* a-Si0.55Al0.45O0.94N0.55: ML-r²SCAN (remark: a learned potential made the glass) formation energy -2.2 eV atom⁻¹
* a-Ge0.62Al0.38O1.36N0.3: ML-r²SCAN (remark: a learned potential made the glass) formation energy -2.1 eV atom⁻¹
* a-Ge33As23Te32Se12 (at.%): ML-r2SCAN+D3 (remark: a learned potential made the glass) formation energy 0.0 eV atom⁻¹
* a-Sb19Se55S26 (at.%): ML-r2SCAN+D3 (remark: a learned potential made the glass) formation energy 0.0 eV atom⁻¹
* a-Ge28As32Te30Se10 (at.%): ML-r2SCAN+D3 (remark: a learned potential made the glass) formation energy 0.1 eV atom⁻¹
* amorphous Mg38Si31Al31 oxide: ML-r²SCAN (remark: a learned potential made the glass) formation energy -3.0 eV atom⁻¹
* a-Si0.65Ti0.22Y0.07La0.06O1.77N0.11: ML-r²SCAN (remark: a learned potential made the glass) formation energy -2.9 eV atom⁻¹
* a-(MgO)0.726(Al2O3)0.204(Ta2O5)0.07: ML-r²SCAN (remark: a learned potential made the glass) formation energy -3.0 eV atom⁻¹
* a-Ge34As14Se52 (at.%): ML-r2SCAN+D3 (remark: a learned potential made the glass) formation energy -0.1 eV atom⁻¹
* a-Ga9Ge44Si9Te38 (at.%): ML-r2SCAN+D3 (remark: a learned potential made the glass) formation energy 0.0 eV atom⁻¹
* a-(GeO2)0.851(Y2O3)0.149: ML-r²SCAN (remark: a learned potential made the glass) formation energy -2.5 eV atom⁻¹
* amorphous As22Sb23Ge21Te25S9: ML-r2SCAN+D3 (remark: a learned potential made the glass) formation energy 0.0 eV atom⁻¹
* a-Ga2O3–Al2O3 (90 mol% Ga2O3, 10 mol% Al2O3): ML-r²SCAN (remark: a learned potential made the glass) formation energy -2.3 eV atom⁻¹
* a-Si2Sb12Se45S41 (at.%): ML-r2SCAN+D3 (remark: a learned potential made the glass) formation energy 0.0 eV atom⁻¹
* a-Si0.49Sr0.26Sc0.25O1.17N0.29: ML-r²SCAN (remark: a learned potential made the glass) formation energy -2.9 eV atom⁻¹
* a-(Sc2O3)0.379(SiO2)0.621: ML-r²SCAN (remark: a learned potential made the glass) formation energy -3.3 eV atom⁻¹
* a-(Ta2O5)0.53(Al2O3)0.4(Y2O3)0.07: ML-r²SCAN (remark: a learned potential made the glass) formation energy -3.1 eV atom⁻¹
* a-Y0.55Ta0.27Si0.18O1.35N0.34: ML-r²SCAN (remark: a learned potential made the glass) formation energy -3.0 eV atom⁻¹
* amorphous Si52Al29Ta19 oxide: ML-r²SCAN (remark: a learned potential made the glass) formation energy -3.0 eV atom⁻¹
* a-Si0.46Ta0.35Al0.19O1.87N0.14: ML-r²SCAN (remark: a learned potential made the glass) formation energy -2.8 eV atom⁻¹
* a-Si0.9Mg0.1O1.11N0.52: ML-r²SCAN (remark: a learned potential made the glass) formation energy -2.2 eV atom⁻¹
* a-Si26S74 (at.%): ML-r2SCAN+D3 (remark: a learned potential made the glass) formation energy -0.5 eV atom⁻¹
* amorphous Ga50Al50 oxynitride with 28% N: ML-r²SCAN (remark: a learned potential made the glass) formation energy -2.2 eV atom⁻¹
* a-(Ta2O5)0.371(SiO2)0.503(TiO2)0.098(Y2O3)0.028: ML-r²SCAN (remark: a learned potential made the glass) formation energy -3.0 eV atom⁻¹